Estimated by a model fitted to DFT

Calculations on PaAs2(001) grown on K3P(0001) with ML-r2SCAN+rVV10 (remark: this method failed a lab check: work of separation) yield a work of separation of 0.44 J/m².

With ML-r2SCAN+rVV10, we obtain for YMg(100) grown on TiAl3(101) a work of separation of 2.75 J/m².

Calculations on Mo2N(100) grown on Fe3Al(100) with ML-r2SCAN+rVV10 yield a work of separation of 5.34 J/m².

With ML-r2SCAN+rVV10, we obtain for Nb6C5(11-1) grown on Co2FeGa(111) a work of separation of 4.73 J/m².

With ML-r2SCAN+rVV10, we obtain for TiSe2(0001) grown on MgRh2O4(111) (remark: this method failed a lab check: work of separation) a work of separation of 1.4 J/m².

Calculations on the W(110)/Ti-ended Ti3SiC2(0001) interface with ML-r2SCAN+rVV10 (remark: this method has passed no lab check, and failed one on pairs that react) yield a work of separation of 5.16 J/m².

Calculations on Tc(0001) grown on Y4C5(100) with ML-r2SCAN+rVV10 yield a work of separation of 2.16 J/m².

With ML-r2SCAN+rVV10, we obtain for Hf2Te(100) grown on CaAg(010) a work of separation of 1.26 J/m².

Calculations on Cs2Se3(110) grown on CaZn2P2(0001) with ML-r2SCAN+rVV10 yield a work of separation of 0.43 J/m².

Calculations on I4/mmm ZrH2(112) on F-43m SiGe(110) with ML-r2SCAN+rVV10 (remark: this method failed a lab check: work of separation) yield a work of separation of 2.31 J/m².

Calculations on Rh2P(111) grown on KBr(110) with ML-r2SCAN+rVV10 (remark: this method failed a lab check: work of separation) yield a work of separation of 0.54 J/m².

With ML-r2SCAN+rVV10, we obtain for Pm-3m Cu3Au(111) on P-3m1 PtS2(0001) (remark: this method failed a lab check: work of separation) a work of separation of 1.24 J/m².

With ML-r2SCAN+rVV10, we obtain for P4/nmm InBi(102) on Fm-3m VH2(110) a work of separation of 1.06 J/m².

With ML-r2SCAN+rVV10, we obtain for Ni3Sn4(001) grown on Sb2Te(0001) a work of separation of 0.98 J/m².

Calculations on ErMg(110) grown on Mo2B(001) with ML-r2SCAN+rVV10 yield a work of separation of 3.47 J/m².

Calculations on RhSi(100) grown on TaRu(110) with ML-r2SCAN+rVV10 yield a work of separation of 4.17 J/m².

With ML-r2SCAN+rVV10, we obtain for HfS3(001) grown on AlInP2(100) [zincblende (110)] a work of separation of 0.26 J/m².

Calculations on the Pt(001)/N-ended Ti3AlN(001) interface with ML-r2SCAN+rVV10 (remark: this method has passed no lab check, and failed one on pairs that react) yield a work of separation of 4.75 J/m².

With ML-r2SCAN+rVV10, we obtain for ScPd3(100) grown on BaSnO3(110) (remark: this method failed a lab check: work of separation) a work of separation of 2.34 J/m².

Calculations on Fm-3m GdSb(100) on Fm-3m TiC(100) with ML-r2SCAN+rVV10 yield a work of separation of 1.89 J/m².

With ML-r2SCAN+rVV10, we obtain for RuAl2(101) grown on LaCuOSe(101) a work of separation of 1.45 J/m².

Calculations on Hf3Si2(100) grown on Mo2N(100) with ML-r2SCAN+rVV10 yield a work of separation of 3.4 J/m².

With ML-r2SCAN+rVV10, we obtain for Au(111) grown on monoclinic HfO2(10-1) (remark: this method failed a lab check: work of separation) a work of separation of 0.89 J/m².

Calculations on Y2BiO2(001) grown on TiAl3(001) with ML-r2SCAN+rVV10 yield a work of separation of 2.73 J/m².

Calculations on Zr5Si3(10-10) grown on K2HgO2(001) with ML-r2SCAN+rVV10 (remark: this method failed a lab check: work of separation) yield a work of separation of 2.93 J/m².

With ML-r2SCAN+rVV10, we obtain for the La(111)/MoSi2(101) interface (remark: this method has passed no lab check, and failed one on pairs that react) a work of separation of 3.15 J/m².

Calculations on Cu(110) grown on PtGe2(010) with ML-r2SCAN+rVV10 yield a work of separation of 2.55 J/m².

Calculations on the Ce(001)/PbF2(110) interface with ML-r2SCAN+rVV10 (remark: this method failed a lab check: a work of adhesion's change between two substrates) yield a work of separation of 2.47 J/m².

With ML-r2SCAN+rVV10, we obtain for YH2(111) grown on CuCl(110) (remark: this method failed a lab check: work of separation) a work of separation of 1.25 J/m².

With ML-r2SCAN+rVV10, we obtain for Fm-3m LaMg3(110) on P63/mmc Nb2GaC(0001) a work of separation of 2.92 J/m².

Calculations on NiAl(110) grown on Ta2GaC(0001) with ML-r2SCAN+rVV10 yield a work of separation of 4.48 J/m².

Calculations on Pt(001) on Sr-ended SrHfO3(010) (orthorhombic perovskite structure) with ML-r2SCAN+rVV10 (remark: this method failed a lab check: a work of adhesion's change between two substrates) yield a work of separation of 1.5 J/m².